Properties predicted by machine learning for possibly hypothetical materials (not first-principles results)

Calculations on PtSn₄ on a Ga₂AsSb (110) substrate with ML-r2SCAN meta-GGA yield an interface energy of 0.50 J/m².

With ML-r²SCAN+rVV10, we obtain for melt-quenched amorphous As₁₃Se₇₁Si₁₆ (remark: a learned potential made the glass) a formation energy of -0.19 eV/atom.